Learned estimates of DFT results for materials that may not exist

When the (0001) facet of barium thioaluminate (R-3m, #166) is calculated with ML-r²SCAN+rVV10, the surface energy σ is 0.13 J/m2.
When amorphous La0.91Ti0.09O1.54 is calculated with ML-r²SCAN+rVV10 (remark: a learned potential made the glass), the formation energy is -3.66 eV per atom.
When the In0.0625Ga0.9375As0.6875Sb0.3125/In0.625Al0.375As0.8125Sb0.1875 heterojunction, coherently strained to (110)-oriented InAs is calculated with ML-HSE06+SOC (remark: this method failed a lab check), the barrier height for electrons going from the first layer to the second layer is 0.31 eV.
We ran ML-r²SCAN+rVV10 on the Ti2HTe2 bilayer (remark: this method failed a lab check) and found that its ideal work of separation is 0.356 J/m2.
When the SrCuAs(0001)/BP(110) heterojunction is calculated with ML-r²SCAN+rVV10 with HSE06 band edges, the barrier height for holes going from the film to the substrate is 1.26 eV.
We ran ML-r²SCAN+U on Ni3Cs4F10 (Cmce, #64) and found that its ΔEf is -2.68 eV per atom.
We ran ML-r²SCAN+rVV10 with HSE06 band edges on C2/m NbSb2(001) on Pnma Bi2S3(100) (remark: this method failed a lab check) and found that its n-type Schottky barrier is -0.01 eV.
We ran ML-r²SCAN+rVV10 on C12H8BrF3N2O3 (P-1, #2) and found that its effective hole mass is 9.6 m0.